- amorphous As21P8S37Se34: ML-r2SCAN+rVV10 (remark: a learned potential made the glass) formation energy -0.02 eV/atom
- MgBeSeS (space group P3m1, no. 156), vacancy on the Se sublattice (VSe): ML-DD-RSH-CAM (remark: further charges may be stable) transition level above valence band (+1/0) 2.67 eV
- junction between Zn0.375Cd0.625S0.0625Se0.9375 and GeSn (Sn fraction 0.125) on a (110) ZnS0.3125Te0.6875 substrate: ML-HSE06+SOC (remark: this method failed a lab check) hole barrier from the first layer into the second -1.51 eV
- Zn2Si2SbAs3 (space group C2): ML-r2SCAN+rVV10 mean lattice thermal conductivity with one isotope of each element at 300 K by the Boltzmann equation in r2SCAN 17.6 W/(m K)